compound & space group & functional & transverse wave speed c$_T$ [km/s] \\
\hline
AlCr6Fe6SnGe2 & Cmmm & ML-DFT (r2SCAN) & 3.10 \\
Ho2Sc3Ni10Sb6As9 & Cmce & ML-DFT (r2SCAN) & 2.60 \\